crystal, space group, system, functional, surface energy per unit area [J/m^2]
HfTi6In4 (01-12) surface, "R-3m, no. 166", -, ML-DFT-r2SCAN, 1.6
RuTeS, Pbca, (001) surface, ML-DFT-r2SCAN, 0.9
RaCa6Pt4O7 (001) surface, "P21/c, no. 14", -, ML-DFT-r2SCAN, 0.8
Ra6Sr4V6O25, P1, (100) surface, ML-DFT-r2SCAN, 0.6
TlReOCl4, C2/m, (20-1) surface, ML-r2SCAN+rVV10, 0.2
EuNi2V2O8 (21-34) surface, "R-3, no. 148", -, ML-r2SCAN+U, 0.8
Cd8Co2CuNi (115) surface, "P4/mmm, no. 123", -, ML-DFT-r2SCAN, 0.9
LaN, P63mc, (10-10) surface, ML-r2SCAN+rVV10, 1.0
CaZn (02-21) surface, "R-3m, no. 166", -, ML-r2SCAN+rVV10, 0.7
Mn2In12Pd3Se3S21 (001) surface, "Pmmn, no. 59", -, ML-DFT-r2SCAN, 0.4
TmSc3O6 (110) surface, "Ia-3, no. 206", -, ML-DFT-r2SCAN, 1.4
CrTa11N12, R32, (10-10) surface, ML-DFT-PBEsol, 3.1
Be4GeN4 (10-1) surface, "P2/m, no. 10", -, ML-DFT-r2SCAN, 1.3
W9Co3Ge4, Pm, (001) surface, ML-DFT-r2SCAN, 2.1
Rb2HgI2Br2 (011) surface, "P21/m, no. 11", -, ML-r2SCAN+rVV10, 0.2
Sc6Ru5Pt, Immm, (101) surface, ML-DFT-r2SCAN, 2.2
ScZrFe2 (102) surface, "P4/mmm, no. 123", -, ML-DFT-r2SCAN, 1.6
Mg26O25 (113) surface, "Pmmm, no. 47", -, ML-DFT-r2SCAN, 1.0
MgBeSn2 (110) surface, "P42/nmc, no. 137", -, ML-DFT-r2SCAN, 0.5
Sr2MgWO6, Fm-3m, (111) surface, ML-DFT-PBEsol, 1.4
K2GaAlTe4, I-4, (110) surface, ML-r2SCAN+rVV10, 0.4
CsBaLa10C4I21 (001) surface, "Pnma, no. 62", -, ML-DFT-r2SCAN, 0.1
EuSn2O5 (130) surface, "Cmcm, no. 63", -, ML-DFT-r2SCAN, 0.8
TiNiIr2 (001) surface, "P4/mmm, no. 123", -, ML-DFT-r2SCAN, 3.0